Estimates, from a fitted model

ML-estimated incompressibility [GPa]:
LiTiInS4, 56
N<sub>0.95</sub>Ta<sub>0.05</sub>, 6.8
TaC<sub>0.1988</sub>Si<sub>0.7952</sub>, 232
trigonal Ta<sub>2</sub>Cu<sub>4</sub>O<sub>9</sub> (P-3c1), 120
Ca<sub>1.01</sub>Sn<sub>1.01</sub>Fe<sub>0.01</sub>Si<sub>0.9604</sub>Ge<sub>0.0196</sub>O<sub>5</sub>, 120
Ti<sub>0.15</sub>V<sub>0.85</sub>, 147
Nb<sub>4</sub>Mg<sub>2</sub>I<sub>2</sub>O<sub>17</sub>, 75
Sr3P2 (P42/nmc), 41.1
Mg<sub>2.99</sub>Y<sub>0.01</sub>As<sub>1.5</sub>Bi<sub>0.5</sub>, 49.9
As0.16P0.84, 28.0
Ir<sub>0.64</sub>Os<sub>0.36</sub>, 376
tetragonal Ga<sub>2</sub>Ce<sub>3</sub> (P4/mbm), 45.8
RbC3 (I4/mcm), 22.6
Y<sub>0.05</sub>Lu<sub>0.95</sub>TiGe, 94
hexagonal NH<sub>4</sub>As<sub>4</sub>O<sub>6</sub>Cl (P6/mmm), 25.6
Ba0.92Ni4Sb8.75Sn3.25 (Im-3), 78